Within ML-DFT-r2SCAN, Ti4Si (P-1, triclinic) is found to have a crystal density of 4.50 g/cc. Within ML-r2SCANh, NbTi15CuSn7O40 (Cm, monoclinic) is found to have a crystal density of 4.52 g/cc. Within ML-r2SCAN+rVV10, Cd3SrBr4 (P-3m1, trigonal) is found to have a crystal density of 4.71 g/cc. Within ML-r2SCANh, RhAl4Zr3La8O24 (C2/c, monoclinic) is found to have a crystal density of 6.70 g/cc. Sn3Ca2SrTe6 (C2/m, monoclinic) was studied in ML-r2SCAN+rVV10, where its crystal density equals 5.39 g/cc. Bi4AuNi3Ba2 (P-4m2, tetragonal) was studied in ML-r2SCAN+rVV10, where its crystal density equals 10.0 g/cc. Bi4Ba8Rb4O33 (P1, triclinic) was studied in ML-DFT-r2SCAN, where its crystal density equals 5.53 g/cc. Pd2IrCr4ScDy (P2_1/m, monoclinic) was studied in ML-DFT-r2SCAN, where its crystal density equals 9.3 g/cc.